Estimated by a model fitted to DFT

{"compound": "HfO2", "space_group": "Pca21", "system": "Cd on Hf's site next to Ta on Hf's site", "method": "estimated HSE", "binding energy (positive if they attract) (Cd_Hf(0) + Ta_Hf(+1) → Cd_Hf–Ta_Hf(+1)) [eV]": 0.29}